Approximate values from a learned model for known or invented materials

[ML-r²SCAN+rVV10] CsLi2TlSiO4 [Ima2]: estimated band gap = 3.67 eV
[ML-DD-RSH-CAM] Ba2TiO3(TeO3) [R3], La on Ba's site (remark: further charges may be stable): transition level above valence band (+1/0) = 3.33 eV